Estimates, from a fitted model

# ML-estimated lattice parameter c [ångströms]; ML-estimated volume per atom [Å³ per atom]
Ti2HoC [P6_3/mmc, no. 194], 11.40 17.0
PrNi4Sn2 [I-4c2, no. 120], 7.23 16.6
V0.921Mo0.079O2 [P42/mnm], 3.904 10.0
DyAs3Ir [I4mm, no. 107], 7.04 19.0
La2Fe [I4/mcm, no. 140], 9.28 28
Fe0.92Mg0.08Br2 [P-3m1], 8.45 26
Co0.6Fe0.4Sn [P6/mmm, no. 191], 5.26 16.8
B0.8Bi0.2TeI [P3m1, no. 156], 8.98 32